A fitted model's guesses (not simulated directly).

compound, space group, method, Poisson ratio
Ba4As3Si, "Pmm2, no. 25", ML-DFT (r2SCAN), 0.27